Surrogate-model predictions

Fm-3m ErSb(100) on F-43m BeSe(110); ML-predicted r2SCAN+rVV10 (remark: this method failed a lab check: work of separation); ideal work of separation (W_sep) 0.42 J/m^2
D8m pentatungsten trisilicide (101)/tetragonal Ti₅Se₄(100) interface; ML-predicted r2SCAN+rVV10; ideal work of separation (W_sep) 1.63 J/m^2
hexagonal BaAg₅(10-10)/monoclinic gallium oxide (100) interface; ML-predicted r2SCAN+rVV10 (remark: this method failed a lab check: work of separation); ideal work of separation (W_sep) 1.22 J/m^2
Fm-3m ZrO2(111) on I41/amd YPO4(100); ML-predicted r2SCAN+rVV10; ideal work of separation (W_sep) 1.26 J/m^2
tetragonal V₃B₂(100)/bcc chromium(100) interface; ML-predicted r2SCAN+rVV10; ideal work of separation (W_sep) 4.92 J/m^2
orthorhombic Nb₂B₃(111)/cubic iron(110) interface; ML-predicted r2SCAN+rVV10; ideal work of separation (W_sep) 4.06 J/m^2
δ-TaNi₃(001)/cubic barium fluoride (111) interface; ML-predicted r2SCAN+rVV10 (remark: this method failed a lab check: work of separation); ideal work of separation (W_sep) 0.7 J/m^2
Pm-3n V3Si(110) on I41md TaAs(101); ML-predicted r2SCAN+rVV10; ideal work of separation (W_sep) 4.49 J/m^2
Fm-3m Ag(110) on P-4m2 AlInP2(001) [zincblende (100)]; ML-predicted r2SCAN+rVV10 (remark: this method failed a lab check: work of separation); ideal work of separation (W_sep) 1.42 J/m^2
rhombohedral Ba₂PCl(10-14)/rhombohedral AgScO₂(01-12) interface; ML-predicted r2SCAN+rVV10; ideal work of separation (W_sep) 0.89 J/m^2
cubic aluminum arsenide (110)/tetragonal lanthanum copper oxysulfide (001) interface; ML-predicted r2SCAN+rVV10; ideal work of separation (W_sep) 1.3 J/m^2
tetragonal ditungsten boride (001)/tetragonal Sr₂ZnN₂(001) interface; ML-predicted r2SCAN+rVV10 (remark: this method failed a lab check: work of separation); ideal work of separation (W_sep) 2.29 J/m^2
rhombohedral neodymium aluminate (10-14)/tetragonal CdZnTe₂(100) [zincblende (110)] interface; ML-predicted r2SCAN+rVV10; ideal work of separation (W_sep) 0.65 J/m^2
face-centered cubic gold(100)/B32 LiGa(111) interface; ML-predicted r2SCAN+rVV10; ideal work of separation (W_sep) 2.03 J/m^2
rhombohedral germanium telluride (11-20)/orthorhombic scandium aluminate (001) interface; ML-predicted r2SCAN+rVV10; ideal work of separation (W_sep) 0.59 J/m^2
orthorhombic V₃B₄(001)/body-centered cubic vanadium(111) interface; ML-predicted r2SCAN+rVV10; ideal work of separation (W_sep) 5.89 J/m^2